Values estimated by a neural network for possibly hypothetical materials.

Calculations on a hexagonal SrAgP (10-12)/cubic aluminum arsenide (110) junction with ML-r2SCAN+rVV10 (remark: this method failed a lab check) yield an ideal work of separation (W_sep) of 1.1 J/m².